According to ML-r2SCAN meta-GGA, Hf4AuMo [P-62m] has a universal anisotropy index of 0.131.